Calculated results with some random noise added

HfSiO4 (I41/amd), B on Si's site next to Y on Hf's site | approximate DFT-HSE06 | (-1/0) charge transition level below the CBM 6.3 eV
cubic BAs, As vacancy | approximate DFT-HSE06 (remark: v_As(+1) can rearrange into a lower defect; v_As(0) can rearrange into a lower defect) | donor ionization energy (0/+1) 1.06 eV
wurtzite GaN (P63mc), C on Ga's site next to C on N's site | approximate DFT-HSE06 | donor ionization energy (0/+1) 2.3 eV
monoclinic ZrO2 (P21/c), Cl–Hf defect pair (Cl_O–Hf_Zr) | approximate DFT-HSE06 | donor ionization energy (0/+1) 1.04 eV
monoclinic HfO2 (P21/c), C–C defect pair (C_O–C_O) | approximate DFT-HSE06 (remark: a level of C_O–C_O may be missing) | donor ionization energy (0/+1) 2.39 eV
diamond-cubic Ge (Fd-3m), P–vacancy defect pair (P_Ge–V_Ge) | approximate DFT-HSE06 | (-3/-2) charge transition level below the CBM 0.9 eV
4H-SiC, O–F defect pair (O_C–F_i) | approximate DFT-HSE06 | donor ionization energy (0/+1) 0.3 eV
beta-Ga2O3 (C2/m), Be on Ga's site next to N on O's site | approximate DFT-HSE06 (remark: Be_Ga–N_O(+6) has rearranged away from the named sites; the host may rearrange around Be_Ga–N_O(+6); Be_Ga–N_O(+6) may not be converged; Be_Ga–N_O(+4) has rearranged away from the named sites; Be_Ga–N_O(+4) may not be converged; the host may rearrange around Be_Ga–N_O(+4)) | (+4/+6) charge transition level below the CBM 3.46 eV